# Values estimated by a neural network (not calculations)

Calculations on non-crystalline Si-H-C (27 at.% H and 7 at.% C, balance Si, mass density 1.875 g cm⁻³) with ML-r²SCAN+rVV10 (remark: a learned potential made the glass) yield a formation energy per atom (E_form) of 0.21 eV atom⁻¹.
With ML-DFT-r2SCAN, we obtain for SrHf2GeSb [I4mm] a modulus of rigidity of 37.5 GPa.
With ML-DFT-r2SCAN, we obtain for SbHf on amorphous SiO2 (remark: a learned potential made the glass; this method failed a lab check) a Φm,eff of 4.28 eV.
Calculations on VNi3 on Si(110), with segregated As with ML-r²SCAN with HSE06 band edges (remark: this method failed a lab check) yield an electron Schottky barrier of 0.42 eV.